Estimates, from a fitted model

For each compound: ML-estimated refraction index; ML-estimated volume per atom [Å³/atom]
Sn₀.₉₅Zr₀.₀₅O₂ | 2.04 11.87
K₂Te₂(WO₄)₃ | 2.03 15.74
BaSr₃SnSb₄ | 3.53 35.4
Ca₂MnCrPO₃ (No. 129) | 2.87 13.61
Na2SrSiSe4 | 2.19 25.8
Cs₂Zn₂(SO₄)₃ | 1.57 16.10
KCd₅SnP₅ | 3.49 24.1
KCeF₅ | 1.51 16.17
Na₅H₉CO₉ | 1.45 10.03
MgBiBrO₂ (No. 63) | 2.08 18.32
Tl₃Ge₄I₁₁ | 2.84 38.4
KCSb4Ag9S13 | 2.83 22.8
CeSr2O3Cl2 | 1.89 19.41
Fe₂H₈S₃F₂O₁₂ | 1.57 10.15
KSOAs | 1.93 23.0
GaTlO₂ | 2.19 15.92
KBiI₃NO₃ | 2.29 26.6
Cu₂.₄Sr₀.₆Pd₀.₀₂N | 3.19 14.83
Fe₃O₁₂Sc₂Si₃ | 1.87 10.62
P₂Ru₃O₁₁ (No. 2) | 2.51 11.41
CuH₄NCl₃ (No. 221) | 1.79 13.34
Cs₂Pd₀.₈Pt₀.₂Cl₆ (No. 225) | 1.86 29.5
Pb₀.₆₅Cd₀.₃₅F₂ | 1.72 15.43
Ge0.92Zr0.08O2 (P3121) | 1.74 13.48
ZnBi₀.₁Hg₂.₉S₂Cl₄ | 2.08 25.8
Rb₂Te₀.₈₅Re₀.₁₅I₆ | 2.78 42.9
Li₆BN₃ | 2.00 9.29
K₂Mg₄BN₂Cl₇ | 1.62 22.2
Tb3I10Br | 2.15 41.2
Ca₀.₉₉₉Eu₀.₀₀₁MgGe₂O₆ | 1.78 11.74
V₆HgO₁₆ | 2.35 12.84
ZnH₈Cl₂ | 1.51 14.08